# Approximate values from a learned model for known or invented materials (not simulated directly)

Calculations on the Gd28Co5Te33Ir7Pt(10-12) surface (P-6m2) with ML-RPBE yield an adsorption energy of H by RPBE of -0.61 eV. Calculations on the (111) surface of Co7ZnSi16 (Fm-3m) with ML-r²SCAN yield an adsorption energy of F by r2SCAN of -1.13 eV. With ML-RPBE, we obtain for the ordered Sr0.5Ca0.5Al(012) surface (Pmma) an adsorption energy of H by RPBE of -0.52 eV. With an ML model of the study of adsorption in HSE06+D4 (starting from r2SCAN's structures), we obtain for the MnSb2(201) surface (Cm) an adsorption energy of H by HSE06+D4 of 0.14 eV.